Q: What does ML-r2SCAN give for LiCrTe₂ (space group I4₁/amd)?
A: The estimated band gap is 0.0 eV.

Q: What does ML-r2SCAN+rVV10 give for a bilayer of IrS₂ (remark: this method failed a lab check)?
A: The energy per unit area required to separate the layers is 0.56 J/m2.